Surrogate-model predictions

The vacancy–Zn complex (VAl–ZnLa) in rhombohedral lanthanum aluminate (No. 167) was studied in surrogate hybrid DFT (HSE06), where its E$_{bind}$ (energy released on pairing) for neutral defects equals 1.02 eV.
Within ML-estimated hybrid DFT (HSE06), the Ti–Nb complex (TiHf–NbHf) in o-hafnium oxide (No. 29) is found to have an E$_{bind}$ (energy released on pairing) for neutral defects of 0.4 eV.
Within ML-hybrid DFT (HSE06), the Ta–Ca complex (TaZr–CaZr) in zircon (ZrSiO$_{4}$) is found to have an E$_{bind}$ (energy released on pairing) for Ca$_\text{Zr}^{2-}$ + Ta$_\text{Zr}^{-}$ ⇌ (Ca$_\text{Zr}$-Ta$_\text{Zr}$)$^{3-}$ of -0.47 eV.
F on As's site next to Si on As's site in zinc-blende GaAs (F-43m) was studied in surrogate hybrid DFT (HSE06), where its E$_{bind}$ (energy released on pairing) for F$_\text{As}^{0}$ + Si$_\text{As}^{-}$ ⇌ (F$_\text{As}$-Si$_\text{As}$)$^{-}$ equals 0.24 eV.
Within estimated hybrid DFT (HSE06), the Sr–Sr complex (SrGa–SrGa) in beta-gallium oxide is found to have an E$_{bind}$ (energy released on pairing) for Sr$_\text{Ga}^{-}$ + Sr$_\text{Ga}^{-}$ ⇌ (Sr$_\text{Ga}$-Sr$_\text{Ga}$)$^{2-}$ of -0.28 eV.
Interstitial F next to interstitial N in wurtzite GaN (P63mc) was studied in estimated hybrid DFT (HSE06), where its E$_{bind}$ (energy released on pairing) for F$_\text{i}^{0}$ + N$_\text{i}^{+}$ ⇌ (F$_\text{i}$-N$_\text{i}$)$^{+}$ equals 1.53 eV.
The In–F complex (InZr–FO) in monoclinic zirconia (No. 14) was studied in ML-estimated hybrid DFT (HSE06), where its E$_{bind}$ (energy released on pairing) for F$_\text{O}^{0}$ + In$_\text{Zr}^{-}$ + e⁻ ⇌ (F$_\text{O}$-In$_\text{Zr}$)$^{2-}$ equals 0.75 eV.
The N–Be complex (NO–BeCe) in ceria (CeO$_{2}$) (No. 225) was studied in estimated hybrid DFT (HSE06), where its E$_{bind}$ (energy released on pairing) for Be$_\text{Ce}^{2-}$ + N$_\text{O}^{-}$ ⇌ (Be$_\text{Ce}$-N$_\text{O}$)$^{3-}$ equals 0.06 eV.
Within surrogate hybrid DFT (HSE06), the Y–As complex (YB–AsB) in h-boron nitride (No. 194) is found to have an E$_{bind}$ (energy released on pairing) for neutral defects of 0.46 eV.
Within ML-estimated hybrid DFT (HSE06), the B–Ag complex (BSi–AgSi) in c-silicon is found to have an E$_{bind}$ (energy released on pairing) for Ag$_\text{Si}^{0}$ + B$_\text{Si}^{-}$ ⇌ (Ag$_\text{Si}$-B$_\text{Si}$)$^{-}$ of 0.27 eV.
Within ML-hybrid DFT (HSE06), the C–K complex (C$_\text{i}$–K$_\text{Sn}$) in alpha-tin monoxide is found to have an E$_{bind}$ (energy released on pairing) for Fermi level at the valence band maximum of 0.89 eV.
Within ML-predicted hybrid DFT (HSE06), the Sn–C complex (SnGe–CGe) in zinc-blende Si$_{0.5}$Ge$_{0.5}$ (an ordered alloy) is found to have an E$_{bind}$ (energy released on pairing) for C$_\text{Ge}^{0}$ + Sn$_\text{Ge}^{0}$ ⇌ (C$_\text{Ge}$-Sn$_\text{Ge}$)$^{0}$ of 0.14 eV.
The Ni–Nb complex (Ni$_\text{i}$–Nb$_\text{Al}$) in α-alumina (No. 167) was studied in ML-hybrid DFT (HSE06), where its E$_{bind}$ (energy released on pairing) for Nb$_\text{Al}^{2-}$ + Ni$_\text{i}^{-}$ ⇌ (Nb$_\text{Al}$-Ni$_\text{i}$)$^{3-}$ equals 1.26 eV.
Interstitial Li next to interstitial Ni in C (Fd-3m) was studied in ML-hybrid DFT (HSE06), where its E$_{bind}$ (energy released on pairing) for Fermi level at the valence band maximum equals -0.71 eV.
A zirconium divacancy (VZr–VZr) in ordered Hf$_{0.5}$Zr$_{0.5}$O$_{2}$ (No. 7) (an ordered alloy) was studied in ML-hybrid DFT (HSE06), where its E$_{bind}$ (energy released on pairing) for neutral defects equals 1.46 eV.
Sc on Si's site next to interstitial Li in 4H-SiC (P63mc) was studied in surrogate hybrid DFT (HSE06), where its E$_{bind}$ (energy released on pairing) for Sc$_\text{Si}^{0}$ + Li$_\text{i}^{+}$ ⇌ (Sc$_\text{Si}$-Li$_\text{i}$)$^{+}$ equals 0.65 eV.